Crystal; Functional; Remark; Formation energy [eV/atom]
glassy SiYOxNy (Si:Y = 68:32, O:N = 82:18); ML-r²SCAN; a learned potential made the glass; -2.82
glassy Sr0.45Si0.4Nb0.08Ti0.07O1.59; ML-r²SCAN; a learned potential made the glass; -3.16
glassy Ge30Sb17Si5Te48; ML-r2SCAN+D3; a learned potential made the glass; 0.06
amorphous Si90Y10 oxynitride with 12% N; ML-r²SCAN; a learned potential made the glass; -2.72
glassy As23Sb7Se70; ML-r2SCAN+D3; a learned potential made the glass; -0.01
glassy As43S40Se17; ML-r2SCAN+D3; a learned potential made the glass; -0.04
glassy S15Si14Te71; ML-r2SCAN+D3; a learned potential made the glass; -0.03
amorphous As20Ga16Ge10Se44Te10; ML-r2SCAN+D3; a learned potential made the glass; -0.23
amorphous Se75Ti25 oxide; ML-r²SCAN; a learned potential made the glass; -1.78
amorphous Si51Sc38Mg11 oxide; ML-r²SCAN; a learned potential made the glass; -3.19
glassy SiMgOxNy (Si:Mg = 50:50, O:N = 61:39); ML-r²SCAN; a learned potential made the glass; -2.16
amorphous Si48Sc48Y4 oxynitride with 31% N; ML-r²SCAN; a learned potential made the glass; -2.68
glassy Ge35S50Te15; ML-r2SCAN+D3; a learned potential made the glass; -0.19
glassy Sb45Se20Ta8Te27; ML-r2SCAN+D3; a learned potential made the glass; -0.14
amorphous As59Ti24Ta17 oxynitride with 37% N; ML-r²SCAN; a learned potential made the glass; -1.68
glassy Si0.71Al0.22Sr0.07O1.82; ML-r²SCAN; a learned potential made the glass; -2.99